A fitted model's guesses for possibly hypothetical materials (not first-principles results).

With ML-r2SCAN, we obtain for LaMnRh8Ge4 (space group Cm) a bulk modulus K of 174 GPa. With ML-r2SCAN+rVV10, we obtain for the tetragonal ZnSnP2 (110)/cubic K2Se (110) interface (remark: this method failed a lab check) a W_sep of 0.66 J m-2. With ML-r2SCAN, we obtain for CuZn2AlSe4(1 0 3) (space group I-4) a surface energy γ of 0.58 J m-2. With ML-r2SCAN, we obtain for ordered GaP0.75Sb0.25(0 0 1) (space group I-42m) a surface energy γ of 0.97 J m-2. With ML-PBEsol, we obtain for Pb2CN4 (space group P6_3/m) a shear modulus G of 15.7 GPa. Calculations on the SiGe (56.25% Ge)–ZnSSe (62.5% Se) heterointerface on a (001) Ge substrate with ML-HSE06 with spin–orbit coupling (remark: this method failed a lab check) yield a conduction band offset ΔEc (positive if lower in the first layer) of 0.19 eV. With ML-r2SCAN with HSE06 band edges, we obtain for Ag_{B} in CuBO2 (space group I-42d) (defect formation energy minimized over growth conditions) (remark: further charges may be stable) a formation energy (EF = Eg/2) of 1.94 eV. Calculations on F_{O} in BaTiO3 (space group Pm-3m) with an ML model of the study of a defect (r2SCAN, against HSE06's band edges) (remark: further charges may be stable) yield a mid-gap defect formation energy in the most favourable chemical-potential limit of -1.70 eV. With ML-r2SCAN, we obtain for neutral V_{Dy} in Dy6IrO12 (space group R-3) (under dysprosium-rich conditions) a ΔEf of 12.97 eV. With ML-r2SCAN with HSE06 band edges, we obtain for TaRu on β-Ga2O3(010) (remark: this method failed a lab check) an n-type SBH of 0.28 eV. Calculations on Ir2Au5(1 0 -1) (space group C2/c) with ML-r2SCAN yield a surface energy γ of 1.19 J m-2. Calculations on the AlAsP (6.25% P)–ZnSSe (62.5% Se) heterointerface on a (001) Si0.5Ge0.5 substrate with ML-HSE06 with spin–orbit coupling (remark: this method failed a lab check) yield a valence band offset ΔEv (positive if lower in the second layer) of 0.64 eV.